Estimates, from a fitted model

# ML-estimated phonon thermal conductivity [W/m·K]
Cu32Ir6S21: 1.7
Sb2Rh3S2: 2.9
InSiS3: 2.9
Mn3Li0.7Ir0.3Si: 5.8
CdTiNi2Sb2: 2.7
TiSeO: 3.8
Cu0.01Sb0.2Bi1.8Se3: 0.62
ZnEu2Si2: 2.8